Compound	Symmetry	Case	Theory	Remark	Result
ZnSc2O4	No. 62	-	ML-r²SCAN	without LO-TO splitting	highest zone-center phonon 728 cm-1
FeSi	P63cm	Fe and Si on each other's sites, charge: 0	ML-r²SCAN	-	energy to exchange two nearby atoms 2.6 eV
(02-21) Al2Te surface	No. 164	-	ML-r²SCAN	-	work function 4.1 eV
MgS/GaAsSb (50% Sb) heterojunction, coherently strained to (001)-oriented GaAs	-	-	ML-HSE06 + spin-orbit coupling	this method failed a lab check	hole barrier from the first layer into the second -2.5 eV